1. Ti16CoC8As7 (Amm2): ML-r²SCAN rigidity modulus 113 GPa